{"compound": "CoGa contact on InP(110)", "method": "ML-r²SCAN with HSE06 band edges", "remark": "this method failed a lab check", "electron barrier [eV]": 0.29}
{"compound": "RhGa contact on O-terminated diamond(100)", "method": "ML-r²SCAN with HSE06 band edges", "remark": "this method failed a lab check", "electron barrier [eV]": 3.38}
{"compound": "PdTe2 contact on AlN(10-10)", "method": "ML-r²SCAN with HSE06 band edges", "remark": "this method failed a lab check", "electron barrier [eV]": 2.82}
{"compound": "VRh on Si(001)", "method": "ML-r²SCAN with HSE06 band edges", "remark": "this method failed a lab check", "electron barrier [eV]": 0.55}
{"compound": "AuZn contact on 3C-SiC(100)", "method": "ML-r²SCAN with HSE06 band edges", "remark": "this method failed a lab check", "electron barrier [eV]": 0.47}
{"compound": "Ta2B contact on Si(111), with interfacial N", "method": "ML-r²SCAN with HSE06 band edges", "remark": "this method failed a lab check", "electron barrier [eV]": 0.49}
{"compound": "Fe3Ge contact on Si(111), with interfacial Te", "method": "ML-r²SCAN with HSE06 band edges", "remark": "this method failed a lab check", "electron barrier [eV]": 0.28}
{"compound": "LaPd5 contact on InAlP2(110)", "method": "ML-r²SCAN with HSE06 band edges", "remark": "this method failed a lab check", "electron barrier [eV]": 1.18}
{"compound": "Ti2Pd contact on Si(110), with interfacial F", "method": "ML-r²SCAN with HSE06 band edges", "remark": "this method failed a lab check", "electron barrier [eV]": 0.34}
{"compound": "Rh2Si on InAlAs2(110)", "method": "ML-r²SCAN with HSE06 band edges", "remark": "this method failed a lab check", "electron barrier [eV]": 0.49}
{"compound": "NiSb2 contact on InAs(110)", "method": "ML-r²SCAN with HSE06 band edges", "remark": "this method failed a lab check", "electron barrier [eV]": -0.30}
{"compound": "ZrRh3 contact on GaN(0001)", "method": "ML-r²SCAN with HSE06 band edges", "remark": "this method failed a lab check", "electron barrier [eV]": 1.45}
{"compound": "YGa2 contact on Si(111)", "method": "ML-r²SCAN with HSE06 band edges", "remark": "this method failed a lab check", "electron barrier [eV]": 0.29}
{"compound": "TiIr contact on CdTe(001)", "method": "ML-r²SCAN with HSE06 band edges", "remark": "this method failed a lab check", "electron barrier [eV]": 0.44}
{"compound": "Ti5Sn3 on c-BN(001)", "method": "ML-r²SCAN with HSE06 band edges", "remark": "this method failed a lab check", "electron barrier [eV]": 2.92}
{"compound": "Sr5Si3 contact on InGaAs2(110)", "method": "ML-r²SCAN with HSE06 band edges", "remark": "this method failed a lab check", "electron barrier [eV]": -0.04}
{"compound": "Ni3B contact on 4H-SiC(000-1)", "method": "ML-r²SCAN with HSE06 band edges", "remark": "this method failed a lab check", "electron barrier [eV]": 1.25}
{"compound": "Ti2In5 contact on AlN(0001)", "method": "ML-r²SCAN with HSE06 band edges", "remark": "this method failed a lab check", "electron barrier [eV]": 2.46}
{"compound": "BaSi6 contact on InAs(100)", "method": "ML-r²SCAN with HSE06 band edges", "remark": "this method failed a lab check", "electron barrier [eV]": -0.62}
{"compound": "ErH2 contact on Ge(110)", "method": "ML-r²SCAN with HSE06 band edges", "remark": "this method failed a lab check; 4f levels left out", "electron barrier [eV]": 0.49}
{"compound": "Ni2Ga3 contact on AlSb(110)", "method": "ML-r²SCAN with HSE06 band edges", "remark": "this method failed a lab check", "electron barrier [eV]": 0.92}
{"compound": "CuAl2 contact on SiGe(110)", "method": "ML-r²SCAN with HSE06 band edges", "remark": "this method failed a lab check", "electron barrier [eV]": 0.77}
{"compound": "HfSb on 6H-SiC(0001)", "method": "ML-r²SCAN with HSE06 band edges", "remark": "this method failed a lab check", "electron barrier [eV]": 0.78}
{"compound": "Pd3Pb contact on ZnO(10-10)", "method": "ML-r²SCAN with HSE06 band edges", "remark": "this method failed a lab check", "electron barrier [eV]": 0.26}
{"compound": "PtAl2 contact on α-Ga2O3(0001)", "method": "ML-r²SCAN with HSE06 band edges", "remark": "this method failed a lab check", "electron barrier [eV]": 0.10}
{"compound": "Nb5Te4 contact on 4H-SiC(000-1)", "method": "ML-r²SCAN with HSE06 band edges", "remark": "this method failed a lab check", "electron barrier [eV]": 1.59}
{"compound": "Rh3Se8 contact on β-Ga2O3(010)", "method": "ML-r²SCAN with HSE06 band edges", "remark": "this method failed a lab check", "electron barrier [eV]": 1.24}
{"compound": "Ag contact on AlGaN2(10-10)", "method": "ML-r²SCAN with HSE06 band edges", "remark": "this method failed a lab check", "electron barrier [eV]": 2.17}
{"compound": "Ti3Ga contact on InGaP2(110)", "method": "ML-r²SCAN with HSE06 band edges", "remark": "this method failed a lab check", "electron barrier [eV]": 0.73}
{"compound": "ScGe contact on diamond(100)", "method": "ML-r²SCAN with HSE06 band edges", "remark": "this method failed a lab check", "electron barrier [eV]": 4.04}
{"compound": "TaB on ZnS(001)", "method": "ML-r²SCAN with HSE06 band edges", "remark": "this method failed a lab check", "electron barrier [eV]": 1.08}
{"compound": "ScAl3 contact on H-terminated diamond(100)", "method": "ML-r²SCAN with HSE06 band edges", "remark": "this method failed a lab check", "electron barrier [eV]": 4.77}